Neither calculated nor measured, every value below is a machine-learned model's estimate of what the named method would find. Some random noise has been added.

As for a pair of adjacent defects in monolayer MoS2 comprising a single Au atom replacing Mo and an added Ti atom on top of the layer, the binding energy (separated minus paired, all defects neutral) with ML-HSE06 comes out at 5.5 eV.
With the ML-HSE06 functional, the pairwise binding energy for the nearest-neighbour configuration of Si substituting for Ge and one F atom in place of a host O atom in quartz-type GeO2 (remark: all defects neutral) works out to 1.1 eV.
For interstitial O and N at a site normally held by O in adjacent positions in the rock-salt MgO lattice, the pair binding energy (energy of the isolated neutral defects minus that of the neutral pair) at the ML-HSE06 level of theory is about 1.1 eV.
Based on ML-HSE06, the binding energy (energy released when two neutral defects form a neutral pair) for BeO containing Ba on the Be sublattice and the C-on-O substitution as nearest neighbours is estimated at about 1.5 eV.
[ML-HSE06] The pair dissociation energy (energy needed to split the neutral pair into isolated neutral defects) for the nearest-neighbour pair of O occupying one S site and a single W interstitial in bulk 2H-WS2 is about 1.8 eV.
The ML-HSE06 result for the binding energy (separated minus paired, all defects neutral) of substitutional Co on the Al site with H occupying one As site as its nearest neighbour in AlAs (F-43m) is 0.5 eV.
For the Ge_Ga substitutional defect paired with As substituting for P at nearest-neighbour distance in GaP, the ML-HSE06 association energy (energy released on pairing, with all species neutral) is 0.46 eV.
The value we adopt for the ML-HSE06 neutral binding energy (referenced to the two isolated neutral defects, positive if pairing is favoured) of the H_i defect with the Ag_i defect as its nearest neighbour in Sc2O3 (Ia-3) is about 0.4 eV.
As for an interstitial B atom directly beside one Sc atom in place of a host Ga atom in wurtzite GaN, the neutral complex binding energy with ML-HSE06 comes out at 0.8 eV.
In the case of an extra Mn atom between lattice sites and an interstitial Mn atom in adjacent positions in the diamond lattice, the binding energy (cost of moving the two defects far apart, all species neutral) from ML-HSE06 is about 4.43 eV.
Our ML-HSE06 estimate of the defect-pair binding energy for interstitial Na immediately neighbouring the C_i defect in zinc-blende ZnSe (remark: all defects neutral) is about 1.6 eV.
Within the ML-HSE06 approximation, the binding energy (neutral pair relative to its separate neutral parts, positive if bound) for a pair of adjacent defects in bulk hexagonal BN comprising a single Nb atom replacing B and Se substituting for N takes the value about 2.04 eV.
The table lists the ML-HSE06 binding energy (drop in energy from two distant neutral defects to one neutral pair) for a single Ni interstitial directly beside the N_O substitutional defect in SnO2 as 3.1 eV.
We report the ML-HSE06 binding energy (separated minus paired, all defects neutral) for Zr on the Mg sublattice adjacent to Zr on the Mg sublattice in MgO as 1.74 eV.
With exchange and correlation described by ML-HSE06, the pair stabilization energy (energy saved by combining two neutral defects into a neutral complex) for the first-neighbour pair formed by C on the Mo sublattice and substitutional Bi on the Mo site in monolayer MoS2 is 1.43 eV.
